Approximate values from a learned model for real and hypothetical materials:

Calculations on NaLiSiF6 (P312) with ML-r2SCAN yield a m_h* of 23.4 mₑ.
With ML-r²SCAN+U, we obtain for the (001) facet of PbTi₂O₆ (C2/m) a surface energy σ of 0.96 J/m².
With ML-r2SCAN, we obtain for SiO₂/HfO₂ (amorphous, oxide dipole layer with Mo/Ge = 75/25) (remark: a learned potential made the glass; this method failed a lab check; the HfO2 is largely crystalline) a ΔV_T of -0.200 V.
With ML-r2SCAN, we obtain for CaGa2Fe (Pnma) a predicted band gap E_g of 0.00 eV.
With ML-r2SCAN, we obtain for Nd3Hf2Y4 (Immm) a rigidity modulus of 26.3 GPa.
Calculations on the KSb₀.₂₅Ta₀.₇₅O₃/KTaO₃ heterojunction on Ba₀.₅Pb₀.₅SnO₃(001) with an ML model of a dielectric-dependent hybrid + spin-orbit coupling (remark: this method failed a lab check) yield a conduction band discontinuity ΔE_c (positive if higher in KTaO₃) of -0.07 eV.
With ML-r²SCAN+rVV10, we obtain for a dilute Mn solute in Te (R3̄m) a solution energy relative to the elemental solute of -0.79 eV.
Calculations on the (112̄) facet of Hf₂GeTe₂S₂ (P2₁/m) with ML-r²SCAN+rVV10 yield a surface energy σ of 0.38 J/m².
With ML-HSE06, we obtain for interstitial H in Si (Fd-3m) (remark: further charges may be stable) a transition level ε(+1/0) measured from the VBM of 0.78 eV.
With ML-HSE06, we obtain for a-Ge₁₉As₂₆S₅₅ (remark: a learned potential made the glass) a predicted bandgap without tail states of 2.64 eV.
With ML-r2SCAN, we obtain for the (021) surface of La3Pt2Ga3 (Cmcm) a surface energy σ of 0.92 J/m².
Calculations on the (110) facet of Ta₄CN (I4₁md) with ML-r2SCAN yield a vacuum work function of 3.97 eV.